# A fitted model's guesses for possibly hypothetical materials

| formula | symmetry | method | predicted E_g [eV] |
|---|---|---|---|
| Ba5O6Sr | C2/m | ML-r2SCAN+rVV10 | 2.50 |